Estimates, from a fitted model

For each compound: ML-estimated bulk modulus [GPa]; ML-estimated Debye temperature Θ_D [K]; ML-estimated Young's modulus E [GPa]; ML-estimated thermal conductivity [W/(cm K)]; ML-estimated average atomic volume [Å^3]
LaMn7S12 64, 329, 78, 0.0177, 19.2
Co<sub>0.46</sub>Ni<sub>0.54</sub>Fe<sub>2</sub>O<sub>4</sub> 180, 530, 170, 0.060, 10.4
RhK<sub>2</sub>O<sub>3</sub> 43, 274, 48, 0.0239, 16.9
Yb5O3 74, 264, 100, 0.0232, 19.0
ZrSe<sub>1.82</sub>S<sub>0.18</sub> 37, 224, 58, 0.0405, 25
Zn<sub>2</sub>MnSr<sub>2</sub>As<sub>2</sub>Se<sub>2</sub> 49, 227, 75, 0.0160, 23
LuZn₇As₁₂ 67, 287, 90, 0.0197, 21
GdB0.44Pd2.55Au0.45 140, 227, 120, 0.147, 16.4
NiKCr 26, 204, 32, 0.137, 26
Mo0.99Ti0.01Se2 (P63/mmc) 45, 253, 80, 0.283, 20
Ba4Te3S 36, 179, 49, 0.0272, 40
PdSiSe<sub>3</sub> 27, 182, 33, 0.0462, 24
Fe<sub>2.4</sub>Ba<sub>0.6</sub>N<sub>1.1</sub> 110, 319, 130, 0.0301, 13.8
NdAl₁.₁₃Ge₀.₇₄₈Si₀.₁₃₂ (I4₁md) 80, 395, 130, 0.0259, 22
Y<sub>0.04</sub>Ho<sub>1.96</sub>Cu<sub>2</sub>O<sub>5</sub> 120, 391, 140, 0.0301, 13.0
Ru<sub>8</sub>NbHf<sub>3</sub> 240, 313, 220, 0.118, 15.6